Provenance: each value below was estimated by a machine-learned model emulating the named method, and none was calculated or measured. Some random noise has been added.

We report the surrogate HSE06 pair dissociation energy (energy needed to split the neutral pair into isolated neutral defects) for Ru at an interstitial site paired with substitutional Zn on the Ge site at nearest-neighbour distance in SiGe (F-43m) as 1.5 eV.
Result for Hf at a site normally held by In as a nearest neighbour of one Li atom in an interstitial position in crystalline InGaZnO4, with Ga and Zn ordered in rows, surrogate HSE06 level, neutral-pair binding energy: about 0.15 eV.
What does surrogate r2SCAN give for the solute segregation energy (energy with the dopant at its preferred interface site less that with it in the semiconductor) of Ga at a site normally held by Si at the Y2Au/Si(001) interface (remark: an idealized interface)? about -1.5 eV.
With the surrogate HSE06 functional, the neutral-pair binding energy for interstitial Ni directly beside Cr occupying one Ti site in tetragonal SrTiO3 works out to 2.9 eV.
With surrogate r2SCAN, the segregation energy (dopant energy at the best interface site minus that inside the semiconductor) for a single Ni interstitial at an interface site in the amorphous Tb2O3/Si(001) stack (remark: an idealized interface; a learned potential made the glass) is about 0.3 eV.
With the surrogate HSE06 functional, the pairwise binding energy for the 1NN complex of the Bi-on-Zn substitution with an interstitial Hf atom in wurtzite ZnO (remark: all defects neutral) works out to 0.9 eV.
For an interstitial C atom bound to a monovacancy with four C substituted in its first shell in germanium (remark: all defects neutral), the incremental interstitial binding energy expected from surrogate HSE06 is about 3.8 eV.
Here the relaxed separation work (lower of the values for leaving the impurity on the film or on the substrate) for a layer of NiAl(110) on a substrate of rock salt-type TaN(110) with N impurities at 8.6e14 cm⁻² sandwiched between them (remark: this method has passed no lab check, and failed one on pairs that react) is given by surrogate r2SCAN+rVV10 as 1.45 J/m².
For the nearest-neighbour configuration of an interstitial Na atom and the Na_i defect in SiGe, ordered as zinc blende (the real alloy is random), we find the surrogate HSE06 neutral binding energy (referenced to the two isolated neutral defects, positive if pairing is favoured) to be about 0.9 eV.
The entry for an overlayer of Bi(0001) on In2O3(110) (bixbyite structure) with 13.8 C atoms per square nanometre at the buried interface (remark: not checked against measurements) records the surrogate r2SCAN relaxed separation energy per unit area as 0.3 J/m2.
We report the surrogate r2SCAN+rVV10 relaxed work of separation (impurity left on the energetically preferred surface) for the Ba(110)-on-β-NaFeO2-type MgSiN2(100) interface carrying O at a coverage of 1.67 ML (remark: this method failed its lab check) as 1.0 J/m².
[surrogate r2SCAN] The segregation energy (dopant energy at the best interface site minus that inside the semiconductor) for the Fe interstitial in the interfacial region of LaSn3/SiGe(110) (remark: an idealized interface) is about -2.0 eV.
The table lists the surrogate r2SCAN interfacial segregation energy for the Au_i defect sitting between the amorphous Ga0.7La0.3O1.5 film and the Si(001) surface (remark: an idealized interface; a learned potential made the glass) as -1.5 eV.
For the Mn interstitial with the La-on-C substitution as its nearest neighbour in C (remark: all defects neutral), we find the surrogate HSE06 binding energy to be 6.0 eV.
For the complex binding energy (sum of the two neutral formation energies minus that of the neutral pair) for one Re atom in place of a host Si atom directly beside a substitutional Ru atom in silicon, the surrogate HSE06 value is 0.9 eV.
Note that the surrogate HSE06 binding energy (neutral pair relative to its separate neutral parts, positive if bound) for Mo on the Si sublattice immediately neighbouring a substitutional Al atom in Si (Fd-3m) is about -0.16 eV.
For the Pb(111)/Si-ended caesium chloride-type RuSi(111) boundary decorated with Cl at a dose of 6.8e14 cm^-2 (remark: not checked against measurements), the relaxed separation energy per unit area at the surrogate r2SCAN level of theory is 0.21 J/m2.
